# ML estimates

| crystal | space group | functional | resistivity times mean free path along best axis [×10⁻¹⁶ Ω m²] |
|---|---|---|---|
| Zr3PdTe | R-3m, no. 166 | ML-r2SCAN | 15 |